Learned estimates of DFT results (not first-principles results)

Zn2SnSiAs4 [I-4], C on As's site, in the growth that favours it most | ML-r2SCAN with HSE06 band edges (remark: further charges may be stable) | E_form (E_F at midgap) 2.21 eV
Si2O3(CO3) [Pmn21], single C ↔ Si site swap, charge: 0 | ML-DFT-r2SCAN | total energy change on exchanging the positions of two nearby atoms 2.60 eV
film of Ar(110) on CuGaS2(101) | ML-r2SCAN+rVV10 with HSE06 band edges | valence band lineup (Ar measured from CuGaS2) -5.36 eV
Fe(110) on SrHfO3(001) (orthorhombic perovskite structure) | ML-r2SCAN+rVV10 (remark: this method failed a lab check) | ideal work of separation 1.78 J/m²
SrVO3/AlP(110) interface | ML-DFT-r2SCAN | interface energy -1.80 J/m²
Cu3HfO5 [Pma2] | ML-DFT-r2SCAN | E_f -1.68 eV per atom
WTeSe [P-6m2] | ML-r2SCAN+rVV10 | hole effective mass m_h* 0.82 m₀
Rh(110)/CsBr(110) interface | ML-r2SCAN+rVV10 with HSE06 band edges (remark: this method failed a lab check) | Schottky barrier height for electrons 2.12 eV